Machine-learning estimates, not calculations

ML-predicted HSE06 gives Se on C's site next to Ti on C's site in C in Fd-3m (remark: shallow levels aren't counted) a ε(+1/0) − E_V of 3.38 eV.
ML-predicted HSE06 predicts that P on Ga's site next to Sr on Ga's site in wurtzite GaN in P63mc (remark: shallow levels aren't counted) has a (+2/+1) level measured from the valence band maximum of 0.07 eV.
ML-predicted HSE06 gives carbon replacing an aluminum atom paired with a cobalt interstitial in rhombohedral LaAlO3 (remark: shallow levels aren't counted) a position of the +1/0 level above the VBM of 4.22 eV.
estimated HSE06 predicts that the Li_Mg-N_i complex in MgO in Fm-3m (remark: shallow levels aren't counted) has a +1/0 charge-state transition energy above the VBM of 1.71 eV.
ML-HSE06 predicts that one Te atom in place of a host N atom next to a single C atom replacing Al in wurtzite AlN in P63mc (remark: shallow levels aren't counted) has a 0/-1 ionization level above the VBM of 4.33 eV.
ML-HSE06 predicts that F on O's site next to In on Si's site in Si2N2O in Cmc21 (remark: shallow levels aren't counted) has a transition level above valence band (0/-2) of 4.7 eV.
surrogate DFT-HSE06 predicts that the complex formed by interstitial N and interstitial vanadium in HfO₂ in Pca2₁, #29 (remark: shallow levels aren't counted) has a (+1/0) thermodynamic transition level above the valence band edge of 3.55 eV.
ML-predicted HSE06 predicts that the nearest-neighbour configuration of Cl substituting for Se and Sc at a site normally held by Zn in zinc-blende ZnSe (remark: shallow levels aren't counted) has a transition level above valence band (+2/0) of 2.2 eV.
surrogate HSE06 predicts that a vacancy of Ge next to a vacancy of Ge in α-quartz GeO2 in P3121 (remark: shallow levels aren't counted) has a 0/-1 ionization level above the VBM of 3.47 eV.
ML-HSE06 predicts that an empty Ge lattice site adjacent to O occupying one Ge site in SiGe, ordered as zinc blende (the real alloy is random) (remark: shallow levels aren't counted) has a (-1/-2) level measured from the valence band maximum of 1 eV.
ML-predicted HSE06 predicts that a vacancy of Ga next to interstitial Na in CuAu-type InGaAs2 (an ordered alloy) (remark: shallow levels aren't counted) has a -1/-2 ionization level above the VBM of 0.07 eV.
estimated HSE06 gives a single O interstitial in the first coordination shell of the Sr-on-Zr substitution in monoclinic ZrO2 in P21/c (remark: shallow levels aren't counted) a ε(+1/0) − E_V of 0.82 eV.
surrogate HSE06 gives Br on O's site next to Zn on La's site in hexagonal La2O3 (remark: shallow levels aren't counted) a thermodynamic charge transition level (+2/0) from the valence band of 0.82 eV.
ML-predicted HSE06 predicts that a nearest-neighbor pair of a Cr_i interstitial and indium replacing a zirconium atom in Hf0.5Zr0.5O2 in hafnia's polar orthorhombic form, with Hf and Zr in alternate (001) planes (remark: shallow levels aren't counted) has a 0/-1 ionization level above the VBM of 3.97 eV.
surrogate HSE06 gives N occupying one Se site and a single Mn interstitial on neighbouring sites in 2H-WSe2 (remark: shallow levels aren't counted) a transition level above valence band (+2/+1) of 0.57 eV.
ML-estimated HSE06 predicts that a nearest-neighbor pair of Li substituting for Si and Ga replacing a Si atom in beta-Si3N4 (remark: shallow levels aren't counted) has a +1/0 ionization level above the VBM of 0.18 eV.
ML-predicted HSE06 predicts that a Cu atom occupying a Ti site beside C substituting for O in anatase TiO2 (remark: shallow levels aren't counted) has a position of the +3/+1 level above the VBM of 2.78 eV.
estimated HSE06 gives the Li_Cd-V_Te complex in zinc-blende CdTe in F-43m (remark: shallow levels aren't counted) a +1/-1 level relative to the VBM of 1.37 eV.
surrogate hybrid DFT (HSE06) predicts that a complex of fluorine in an interstitial position and vanadium in an interstitial position in diamond cubic Si in #227 (remark: shallow levels aren't counted) has a transition level above valence band (+1/0) of 0.67 eV.
ML-estimated HSE06 gives the O vacancy paired with interstitial Li in theta-Al2O3 in C2/m (remark: shallow levels aren't counted) a ε(0/-1) − E_V of 6.55 eV.
estimated HSE06 gives potassium on the silicon site paired with a Si_Hf substitution in zircon-type HfSiO4 (remark: shallow levels aren't counted) a ε(+3/+2) referenced to the valence band edge of 0.06 eV.
ML-HSE06 predicts that a single Ga atom replacing O with interstitial Cl as its nearest neighbour in bixbyite Sc2O3 (remark: shallow levels aren't counted) has a thermodynamic charge transition level (-1/-2) from the valence band of 4.26 eV.
ML-HSE06 predicts that C on the O sublattice with the Li interstitial as its nearest neighbour in alpha-quartz SiO2 (remark: shallow levels aren't counted) has a E(+2/+1) − E_VBM of 1.26 eV.
ML-estimated HSE06 gives Lu on the Zn sublattice adjacent to an empty Zn lattice site in zincite (ZnO) (remark: shallow levels aren't counted) a E(+1/0) − E_VBM of 0.31 eV.